compound  space group  case  functional  remark  result
NaNiPS4  I4/mcm, tetragonal  S vacancy (V_S)  ML-HSE  further charges may be stable  acceptor ionization energy (1-/0) 2.24 eV
Mn2TaC3  Immm, orthorhombic  -  ML-r²SCAN, quasi-harmonic to first order  -  direction-averaged linear expansion coefficient α_L(300 K) computed with the r2SCAN functional 7.1 ×10⁻⁶ K⁻¹
Ce2N2Se  P-3m1  -  ML-r²SCAN  -  effective mass (holes) 1.06 m_e
Tl(0001) on NaTaO3(120) (orthorhombic perovskite structure)  -  -  ML-r²SCAN+rVV10 with HSE06 band edges  -  Schottky barrier height for electrons -0.12 eV